Properties predicted by machine learning for real and hypothetical materials.

Calculations on amorphous Ga0.7Y0.3O1.29N0.14 on GaN with ML-r2SCAN with hybrid band edges (remark: a learned potential made the glass; this method failed a lab check) yield a conduction band offset (Ga0.7Y0.3O1.29N0.14 relative to GaN) of 0.68 eV. Calculations on an a-Ge0.6Al0.4O1.8 gate dielectric on 4H-SiC with ML-r2SCAN with hybrid band edges (remark: a learned potential made the glass; this method failed a lab check) yield a conduction band offset (Ge0.6Al0.4O1.8 relative to 4H-SiC) of 0.22 eV.